Estimates, from a fitted model

For each compound: ML-estimated lattice thermal conductivity [W/(m K)]; ML-estimated compression modulus [gigapascals]; ML-estimated formation enthalpy [eV/atom]
BaMg$_{2}$As$_{2}$: 5.1 45 -1.1
LuAuPb: 3.7 90 -0.67
RbPtIn3: 1.4 46 -0.44
La$_{4}$Al$_{2}$Au$_{7}$: 1.1 80 -0.78
AlMg$_{2}$Sn$_{2}$: 2.4 47 -0.15
Ba0.188Ca0.752Fe4Sb12.07: 1.6 90 -0.19
RuPtSb$_{6}$: 2.2 100 -0.32
TmCr4Co8: 10 170 -0.06
Ta0.81SrSb0.96Bi0.04: 2.1 55 -0.66
P21/m NiO3: 30 79 -0.49
Pd$_{0.97}$Co$_{0.03}$In$_{2}$: 1.9 90 -0.47
NdTlSb$_{2}$: 1.6 54 -0.70
P63/mmc Cd3Pd5: 2.6 140 -0.40
Rb$_{0.08}$Ag$_{1.91}$Te (#14): 0.20 49 -0.17
PtAsS$_{0.95}$Te$_{0.05}$: 5.8 130 -0.45
Sr0.94Fe3.4Sb12.08Ru0.6: 1.5 90 -0.20
Yb$_{2}$HgSe$_{4}$: 1.2 61 -1.4
CoSi0.98S0.02: 9 210 -0.48
GeSb4S7: 1.0 30 -0.30
EuY2S4: 2.4 72 -2.4
La$_{10}$Ga$_{4.99}$I$_{0.01}$Cl$_{4}$: 2.3 54 -1.2
Pr$_{0.15}$La$_{0.85}$Mo$_{6}$S$_{8}$: 3.1 90 -1.0
Ir₃DySi: 5.4 220 -0.8
HfSeS: 5.4 37 -1.6
ZnCu$_{2}$NiTe$_{4}$: 4.5 57 -0.25
VGaS$_{2}$: 8 62 -1.0
Nb$_{0.86}$Co$_{0.98}$Ni$_{0.02}$Sb: 4.1 150 -0.34
R-3 GeSbTe3: 0.77 35 -0.13
Pr$_{5}$(GeSb)$_{2}$: 2.0 62 -1.1
SiSbSe$_{3}$: 1.4 33 -0.39
GeBi$_{4}$Se$_{7}$: 0.78 45 -0.32
SrHg$_{2}$Sb$_{2}$: 0.77 42 -0.43